Machine-learning estimates for real and hypothetical materials:

ML-r2SCAN+rVV10 predicts that trigonal CuTi$_{2}$BSe$_{2}$ [P3m1, no. 156] has a spin polarisation at Fermi level of 2 %.
ML-r2SCAN predicts that triclinic Ti$_{2}$Ni$_{2}$Al [P$\bar{1}$, no. 2] has an interband ε2 (0.75 eV) of 55.
ML-r2SCAN+rVV10 shifted to the HSE06 gap predicts that triclinic C$_{10}$H$_{18}$O$_{4}$Si$_{2}$ [P$\bar{1}$, no. 2] has a refractive index at long wavelengths of 1.63.
ML-r2SCAN predicts that Cr2MnC [C2] has a spin polarisation of current of -7 %.
ML-r2SCAN predicts that tetragonal PdPt$_{3}$Se$_{4}$ [P4$_{2}$/m, no. 84] has a net moment of 0.000 μB/atom.
ML-r2SCAN+rVV10 gives orthorhombic NaAgCaBr$_{4}$ [Imma, no. 74] an electron density of states mass of 0.35 m_e.
ML-r2SCAN gives Lu5NiTe2 [Pbam] a mean field temperature of 31 K.
ML-HSE06 gives Ba3YRu2O9 [P63/mmc] an estimated band gap with spin-orbit coupling of 1.58 eV.
ML-r2SCAN shifted to the HSE06 gap gives LiInGeO4 [Pnma] a Abbe number of 41.3.
ML-r2SCAN+rVV10 and r2SCAN predicts that Sr2MgSb2 [Cmc21] has a largest clamped film e31f of 0.80 C/m².
ML-r2SCAN gives orthorhombic YNiIn$_{3}$ [Pnma, no. 62] a Debye temperature of 270 K.
ML-r2SCAN gives orthorhombic Sc$_{2}$Ga$_{3}$ [Fdd2, no. 43] a cohesive energy with spin-orbit coupling of 3.90 eV/atom.